Approximate values from a learned model for known or invented materials (not simulated directly)

We ran ML-DFT-HSE06 on the (210) surface of ScN (Fm-3m) (from the bulk band edges) and found that its ionization energy is 3.91 eV.